Surrogate-model predictions

crystal	method	remark	work of separation [J/m²]
cubic CoSi$_2$ (111) grown on pyrochlore Bi$_2$Ru$_2$O$_7$ (111)	surrogate r2SCAN+rVV10	-	3.1
orthorhombic perovskite SrNbO$_3$ (101) grown on GdFeO3-type SrRuO$_3$ (010)	surrogate r2SCAN+rVV10	-	3.9
interface between Y (0001) and B-terminated YB$_2$ (0001)	surrogate r2SCAN+rVV10	this method has passed no lab check, and failed one on pairs that react	5.3
cubic Laves phase NdMg$_2$ (111) grown on bct In (101)	surrogate r2SCAN+rVV10	-	1.9
cubic PdCu$_3$ (110) grown on tetragonal TiAl$_3$ (112)	surrogate r2SCAN+rVV10	-	3.7
orthorhombic Zr$_2$Se (100) grown on CdI2-type PdTe$_2$ (0001)	surrogate r2SCAN+rVV10	-	1.5
Cu3Au-type VIr$_3$ (110) grown on face-centered cubic Al (111)	surrogate r2SCAN+rVV10	-	4.9
D019 Ti$_3$Al (10$\bar{1}$0) grown on body-centered cubic Ta (110)	surrogate r2SCAN+rVV10	-	4.2
interface between Pd (001) and rutile-type GeO$_2$ (110)	surrogate r2SCAN+rVV10	this method failed a lab check: a work of adhesion's change between two substrates	1.2
I4/mmm BaO2(001) on Pm-3m KMgF3(110)	surrogate r2SCAN+rVV10	-	0.5
Pm-3m TiIr3(110) on Cmcm ScGe(010)	surrogate r2SCAN+rVV10	-	4.6
cubic ScPt$_3$ (100) grown on cubic KMgF$_3$ (100)	surrogate r2SCAN+rVV10	this method failed a lab check: work of separation	1
Pm-3m CuAu3(100) on Pm-3m VIr3(100)	surrogate r2SCAN+rVV10	-	5
Fd-3m LaNi2(111) on F-43m TaRuSb(100)	surrogate r2SCAN+rVV10	this method failed a lab check: work of separation	2.3
hexagonal Hf$_5$Ge$_3$ (10$\bar{1}$1) grown on hexagonal Mo$_2$GaC (0001)	surrogate r2SCAN+rVV10	-	4.2
cubic LaS (100) grown on hexagonal MoSe$_2$ (0001)	surrogate r2SCAN+rVV10	this method failed a lab check: work of separation	0.8
I-42d ZnGeP2(110) on Cmc21 HfGeTe4(010)	surrogate r2SCAN+rVV10	-	0.4
trigonal Ge$_2$As$_2$Te$_5$ (0001) grown on tetragonal Pr$_2$O$_2$Te (101)	surrogate r2SCAN+rVV10	-	0.4
cubic TaC (100) grown on tetragonal ZrSiSe (001)	surrogate r2SCAN+rVV10	-	0.7
hexagonal TaSi$_2$ (10$\bar{1}$1) grown on NaCl-type LiI (111)	surrogate r2SCAN+rVV10	this method failed a lab check: work of separation	0.5
monoclinic ZrTe$_3$ (10$\bar{1}$) grown on trigonal Ag$_2$F (10$\bar{1}$0)	surrogate r2SCAN+rVV10	-	0.8
Cmce KO(110) on Pbam PbZrO3(100)	surrogate r2SCAN+rVV10	-	1
hexagonal Ti (0001) grown on tetragonal FeNi (101)	surrogate r2SCAN+rVV10	-	4.8
cubic BaF$_2$ (111) grown on α-Li$_2$O (111)	surrogate r2SCAN+rVV10	-	0.3
antifluorite Na$_2$O (111) grown on hexagonal ZnS (0001)B	surrogate r2SCAN+rVV10	-	0.4
α-Ga (111) grown on hexagonal HfB$_2$ (11$\bar{2}$0)	surrogate r2SCAN+rVV10	-	3
hexagonal Pt$_2$Ge (11$\bar{2}$1) grown on tetragonal Nb$_5$Si$_3$ (101)	surrogate r2SCAN+rVV10	-	4.1
tetragonal TiSb$_2$ (101) grown on palmierite-type Ba$_3$V$_2$O$_8$ (01$\bar{1}$5)	surrogate r2SCAN+rVV10	this method failed a lab check: work of separation	1.1
trigonal Ti$_2$O (0001) grown on cubic LiCl (100)	surrogate r2SCAN+rVV10	this method failed a lab check: work of separation	0.8
tetragonal Sr$_4$As$_2$O (001) grown on tetragonal WO$_3$ (001)	surrogate r2SCAN+rVV10	-	0.7
I4/mmm ZrH2(101) on I4/mmm Tb2O2Te(103)	surrogate r2SCAN+rVV10	this method failed a lab check: work of separation	1.2
cubic GaAs (110) grown on tetragonal CuGaSe$_2$ (103)	surrogate r2SCAN+rVV10	-	0.6